Values estimated by a neural network for materials that may not exist (not calculations).

Ba4In2Te2S5 in P4/mbm, Ba vacancy, in the growth that favours it most by ML-r2SCAN+rVV10 with HSE06 band edges (remark: further charges may be stable) → formation energy with Fermi level in mid gap 0.6 eV